# ML estimates

With ML-HSE06 hybrid DFT, we obtain for niobium at the titanium position in orthorhombic Ba5Ti2N6 [P212121] (remark: further charges may be stable) a transition level ε(+1/0) measured from the VBM of 2.43 eV. With ML-r2SCAN with HSE06 band edges, we obtain for Mo on Ta's site in AlTaO4 [Pbcn] (remark: further charges may be stable) a transition level ε(+1/0) measured from the VBM of 3.00 eV. Calculations on titanium at the niobium position in monoclinic Li3NbSe4 [C2/c] with ML-DD-RSH-CAM (remark: further charges may be stable) yield a transition level ε(+1/0) measured from the VBM of 0.34 eV. With ML-HSE06 hybrid DFT, we obtain for a missing lithium atom in hexagonal LiAlSi2C3 [P63/mmc] (remark: further charges may be stable) a transition level ε(+1/0) measured from the VBM of 0.02 eV. With ML-HSE06 hybrid DFT, we obtain for a hydrogen interstitial defect in tetragonal BaMo4O8(PO4)2 [I-42m] (remark: further charges may be stable) a transition level ε(+1/0) measured from the VBM of 1.81 eV. Calculations on Br on Se's site in SrSe [Fm-3m] with ML-r2SCAN+rVV10 with HSE06 band edges (remark: further charges may be stable) yield a transition level ε(+1/0) measured from the VBM of 3.02 eV. With ML-DD-RSH-CAM, we obtain for chlorine at the sulfur position in orthorhombic SnS [Pnma] (remark: further charges may be stable) a transition level ε(+1/0) measured from the VBM of 1.16 eV. Calculations on fluorine at the selenium position in monoclinic BiSe2 [C2/m] with ML-r2SCAN+rVV10 with HSE06 band edges (remark: further charges may be stable) yield a transition level ε(+1/0) measured from the VBM of 1.03 eV. Calculations on a missing fluorine atom in triclinic CaY2Si2O7F2 [P-1] with ML-r2SCAN with HSE06 band edges (remark: further charges may be stable) yield a transition level ε(+1/0) measured from the VBM of 5.41 eV. With ML-DD-RSH-CAM, we obtain for a selenium antisite on the zinc site in tetragonal Zn2SeS [P-4m2] (remark: further charges may be stable) a transition level ε(+1/0) measured from the VBM of 0.90 eV. Calculations on fluorine at the selenium position in trigonal TlPt2Se3 [P-3m1] with ML-r2SCAN with HSE06 band edges (remark: further charges may be stable) yield a transition level ε(+1/0) measured from the VBM of 0.35 eV. Calculations on a selenium interstitial in tetragonal LiBiSe2 [I-42d] with ML-r2SCAN with HSE06 band edges (remark: further charges may be stable) yield a transition level ε(+1/0) measured from the VBM of 0.44 eV. Calculations on aluminum at the silicon position in orthorhombic BeSiAsP [I212121] with ML-DD-RSH-CAM (remark: further charges may be stable) yield a transition level ε(+1/0) measured from the VBM of 0.01 eV. Calculations on In on Cd's site in CdInSbSe [R3m] with ML-r2SCAN+rVV10 with HSE06 band edges (remark: further charges may be stable) yield a transition level ε(+1/0) measured from the VBM of 0.53 eV. With ML-DD-RSH-CAM, we obtain for a missing antimony atom in cubic AlBSb2 [F-43m] (remark: further charges may be stable) a transition level ε(+1/0) measured from the VBM of 0.42 eV. With ML-r2SCAN+rVV10 with HSE06 band edges, we obtain for magnesium at the copper position in monoclinic CuCdAlO3 [Cm] (remark: further charges may be stable) a transition level ε(+1/0) measured from the VBM of 1.56 eV. With ML-HSE06 hybrid DFT, we obtain for sulfur at the phosphorus position in monoclinic Au3SnP7 [P21/m] (remark: further charges may be stable) a transition level ε(+1/0) measured from the VBM of 0.45 eV. With ML-r2SCAN with HSE06 band edges, we obtain for Sc on Sr's site in SrZn2O3 [Immm] (remark: further charges may be stable) a transition level ε(+1/0) measured from the VBM of 2.97 eV. With ML-r2SCAN+rVV10 with HSE06 band edges, we obtain for Er on La's site in LaY3S6 [R-3] (remark: further charges may be stable; 4f levels left out) a transition level ε(+1/0) measured from the VBM of 0.14 eV. Calculations on F on O's site in YCuO2 [R-3m] with ML-HSE06 hybrid DFT (remark: further charges may be stable) yield a transition level ε(+1/0) measured from the VBM of 2.63 eV. Calculations on Al on Zn's site in MgZn3Se4 [P-43m] with ML-HSE06 hybrid DFT (remark: further charges may be stable) yield a transition level ε(+1/0) measured from the VBM of 2.65 eV. Calculations on niobium at the zirconium position in tetragonal Pb2ZrTiO6 [P4mm] with ML-r2SCAN with HSE06 band edges (remark: further charges may be stable) yield a transition level ε(+1/0) measured from the VBM of 2.98 eV. With ML-r2SCAN with HSE06 band edges, we obtain for a missing oxygen atom in monoclinic La10Mo3O24 [C2] (remark: further charges may be stable) a transition level ε(+1/0) measured from the VBM of 3.42 eV. Calculations on cerium at the manganese position in orthorhombic Ba2Mn2O5 [Cmcm] with ML-HSE06 hybrid DFT (remark: further charges may be stable) yield a transition level ε(+1/0) measured from the VBM of 1.81 eV.